Estimates, from a fitted model

Columns: ML-estimated refractive index; ML-estimated thermal conductivity [W/(cm K)]; ML-estimated bandgap [eV]
O7 Ru1 Ta2, 2.6, 0.0472, 1.37
Ge1 Mg1 Sb2, 3.5, 0.065, 0.88
K7Rb10TaGe2As10, 2.6, 0.0061, 1.06
B4 Mg1 O7, 1.7, 0.190, 9.58
rhombohedral ZnTi0.6Ge0.4O3 (R-3c, #167), 2.2, 0.0289, 3.54
As2 Ca2 Fe2 O1, 3.5, 0.0293, 0.37
Ba0.872Sr0.147Ca0.9633Ni0.0197C2O6, 1.7, 0.0171, 5.53
Cs3BiS3, 2.1, 0.00479, 2.43